Estimates for ideal, clean interfaces

Cccm SrGa2Te4(110) covered by R-3m Bi(0001) by surrogate r²SCAN+rVV10 (remark: this method failed a lab check: work of separation) → work of separation 0.31 J/m^2
P4_2/mnm MgF2(101) covered by P4_2/mnm GeO2(101) by surrogate r²SCAN+rVV10 → work of separation 1.89 J/m^2
P4/nmm ZrSiSe(001) on Fm-3m SrCl2(111) by surrogate r²SCAN+rVV10 (remark: this method failed a lab check: work of separation) → work of separation 0.2 J/m^2
P-4m2 InGaSb2(100) [zincblende (110)] covered by Fm-3m HfN(100) by surrogate r²SCAN+rVV10 (remark: this method failed a lab check: work of separation) → work of separation 1.19 J/m^2